Output of a DFT surrogate (not calculations).

[ML-r²SCAN+rVV10] WC(11-20)/hexagonal La(0001) (remark: this method failed a lab check): interfacial work of separation = 3.46 J/m2
[ML-DD-RSH-CAM] BeTiN2 (P63mc), N vacancy defect (VN) (remark: further charges may be stable): transition level ε(+1/0) measured from the VBM = 2.29 eV
[ML-HSE06] ZnHg2Se3 (Imm2), antisite Se on the Hg sublattice (SeHg) (remark: further charges may be stable): transition level ε(+1/0) measured from the VBM = 0.22 eV
[ML-r²SCAN] a-HfO2 with a crystalline PbC overlayer (remark: a learned potential made the glass): unrelaxed W_ad = 0.71 J/m2